Rough figures, taken from calculations and perturbed at random.

Turning to an atom of tin inserted among 3 Ti and 6 Si neighbours in a void of the amorphous Ti0.50Si0.50 contact film on Si (sample no. 1, site no. 2), the approximate r²SCAN (Ansatz, unrelaxed, spin orbit: False) dopant segregation energy referenced to the bulk amounts to about 5.47 eV.
Entry for In0.0625Al0.75Ga0.1875Sb/GaSb, strained to GaSb (001): approximate HSE06 with spin–orbit coupling ΔEc (GaSb relative to In0.0625Al0.75Ga0.1875Sb) = -0.47 eV.
In the case of MoSeTe on WSeS, the ΔEc (MoSeTe relative to WSeS) from approximate r²SCAN+rVV10 with HSE06 band edges is about 0.62 eV.
Result for C on B's site next to a vacancy of N in h-BN (P63/mmc) (remark: C_B–v_N can rearrange into a lower defect), approximate hybrid DFT (HSE06) level, metastable E(0/−1) - E_VBM: about 4.76 eV.
For the binding energy of the complex (isolated defects minus complex) for neutral pair from neutral constituents of Y on Zr's site next to interstitial H in monoclinic ZrO2 (P21/c), approximate hybrid DFT (HSE06) yields 4.7 eV.
Method: approximate hybrid DFT (HSE06); property: transfer energy from bulk Si to bulk Ge; structure: Na as an interstitial at the interface of Ge on Si(111) (1.95×10¹⁴ per cm²); value: -0.22 eV.
With exchange and correlation described by approximate DFT (r2SCAN), the metastable E(−2/−3) - E_VBM for a N-on-O substitution adjacent to a Ge-on-Zr substitution (NO–GeZr) in m-ZrO2 is about 3.59 eV.
With the approximate hybrid DFT (HSE06) functional, the relative solute energy in bulk Si0.5Ge0.5 (solute in bulk Si taken as zero) for the Si0.5Ge0.5/Si(111) heterostructure with an interfacial Ge or Si atom replaced by Al (1.95×10¹⁴ atoms/cm²) (remark: the alloy is an ordered stand-in) works out to -0.46 eV.
At the approximate DFT (r2SCAN) level, the segregation energy from bulk Si for the Si0.75Ge0.25/Si(110) heterostructure with an interfacial Ge or Si atom replaced by Sb (1.19×10¹⁴ atoms/cm²) (remark: the alloy is an ordered stand-in) is 0.08 eV.
